Predictions of a model fitted to DFT.

ML-DFT-r2SCAN predicts that tetragonal Al2RhSn (No. 123) has a total magnetic moment per atom of 0.00 μ_B/atom.